Rough figures, taken from calculations and perturbed at random.

We consider As- or P-site Se at the In0.5Ga0.5P-on-GaAs(001) interface (1.56×10¹⁴ per cm²), for which the approximate HSE06 segregation energy E_seg from the GaAs interior is -0.14 eV.
In the case of Ga replacing Ge or Si at the interface between Si0.75Ge0.25 and the Si(001) substrate (1.69×10¹⁴ per cm²) (remark: the alloy is an ordered stand-in), the segregation energy E_seg from the Si0.75Ge0.25 interior from approximate HSE06 is about 0.0 eV.
We consider Sn in place of Al or Ga at the interface of AlN on GaN(0001) (0.71×10¹⁴ per cm²), for which the approximate r²SCAN segregation energy E_seg from the GaN interior is 0.28 eV.
Modelling Tl substituting for Ge or Si at the Ge/Si(111) heterointerface (1.95×10¹⁴ per cm²) with approximate HSE06, one finds that the energy of segregation from the silicon interior to the interface is about -0.4 eV.
Checked the approximate r²SCAN energy of segregation from the silicon interior to the interface for Zn substituting for Ge or Si at the Ge/Si(001) heterointerface (0.84×10¹⁴ per cm²) and got -0.9 eV.
